Er4AlS2 [Cmcm], neutral S vacancy, μ_S at the S-rich limit by ML-r²SCAN → formation enthalpy 4.91 eV
Y4Al6FeGe [P-62m], neutral Ge vacancy, μ_Ge at the Ge-rich limit by ML-r²SCAN → formation enthalpy 2.47 eV
KPt2Se3 [P-3m1], neutral Se vacancy, μ_Se at the Se-rich limit by ML-r²SCAN → formation enthalpy 2.67 eV
MnV2CuNi2Sn2 [Fm-3m], neutral Sn vacancy, μ_Sn at the Sn-rich limit by ML-r²SCAN → formation enthalpy 1.87 eV
ZrS3 [P21/m], neutral S vacancy, μ_S at the S-rich limit by ML-r2SCAN+rVV10 → formation enthalpy 0.81 eV
MgCrO4 [Cmcm], neutral O vacancy, μ_O at the O-rich limit by ML-r²SCAN → formation enthalpy 3.51 eV
Sr3RhZn2 [Pnma], neutral Rh vacancy, Rh-rich by ML-r²SCAN → formation enthalpy 1.18 eV
Ba2ZnWO6 [P-1], neutral O vacancy, μ_O at the O-rich limit by ML-r2SCAN+U → formation enthalpy 5.51 eV
SrPa4O11 [P6322], neutral Sr vacancy, μ_Sr at the Sr-rich limit by ML-r²SCAN → formation enthalpy 10.50 eV
Ti4MoNi3 [Im-3m], neutral Ni vacancy, μ_Ni at the Ni-rich limit by ML-r²SCAN → formation enthalpy 1.51 eV
La3Zr2Sb3O16 [C2/c], neutral La vacancy, La-rich by ML-r²SCAN → formation enthalpy 14.40 eV
Ba8MgZnAu [P-1], neutral Mg vacancy, μ_Mg at the Mg-rich limit by ML-r²SCAN → formation enthalpy 0.38 eV
ScInGa2O6 [R3], neutral Ga vacancy, μ_Ga at the Ga-rich limit by ML-r²SCAN → formation enthalpy 9.37 eV
Sr3CrS5 [P63/mcm], neutral S vacancy, μ_S at the S-rich limit by ML-r²SCAN → formation enthalpy 2.09 eV
η-carbide Mo6Ni6C, neutral Mo vacancy, μ_Mo at the Mo-rich limit by ML-r²SCAN → formation enthalpy 2.49 eV
BaY2Hf2Mn4O16 [P21], neutral Hf vacancy, μ_Hf at the Hf-rich limit by ML-r²SCAN → formation enthalpy 14.53 eV